Calculated results with some random noise added

* 4H-SiC, Mg on the Si sublattice with one F atom in an interstitial position as its nearest neighbour: approximate HSE06 binding energy (positive if they attract) (Fermi level at mid-gap) 0.61 eV
* wurtzite GaN [P63mc], Li_i defect and C substituting for N side by side: approximate HSE06 association energy for C_N(0) + Li_i(+1) → C_N–Li_i(+1) 0.23 eV
* h-BN [P63/mmc], vacant B site in the first coordination shell of a single H interstitial: approximate HSE06 transition level below conduction band (0/-1) 3.27 eV
* polar orthorhombic HfO2, Si on the Hf sublattice paired with substitutional Ta on the Hf site at nearest-neighbour distance: approximate HSE06 (remark: the host may rearrange around Si_Hf–Ta_Hf(+3)) pair binding energy at total charge +3 0.67 eV
* Hf0.5Zr0.5O2 in hafnia's polar orthorhombic form, with Hf and Zr in alternate (001) planes, La_Hf-Ti_Hf complex: approximate HSE06 (remark: the host may rearrange around La_Hf–Ti_Hf(+1); the host may rearrange around La_Hf–Ti_Hf(+2)) +2/+1 level relative to the VBM 1.15 eV
* monoclinic ZrO2, Si-on-Zr substitution adjacent to Mg substituting for Zr: approximate HSE06 (remark: some electrons of Mg_Zr–Si_Zr(-3) may be the host's own) pair binding energy (Mg_Zr(-2) + Si_Zr(-1) → Mg_Zr–Si_Zr(-3)) 0.75 eV
* zinc-blende GaP, vacancy on the Ga site beside S replacing a P atom: approximate HSE06 (remark: v_Ga can rearrange into a lower defect) binding energy (positive if they attract) (S_P(+1) + v_Ga(-2) → S_P–v_Ga(-1)) 1.09 eV
* diamond (C), nearest-neighbor pair of a Be atom occupying a C site and Al on the C site: approximate HSE06 ε(0/-1) − E_V 1.2 eV
* α-Al2O3, C on Al's site next to La on Al's site: approximate HSE06 (remark: C_Al–La_Al(-3) has rearranged away from the named sites; C_Al–La_Al(-4) has rearranged away from the named sites; the host may rearrange around C_Al–La_Al(-4); C_Al–La_Al(-4) may not be converged) depth of the -3/-4 level below the CBM 1.33 eV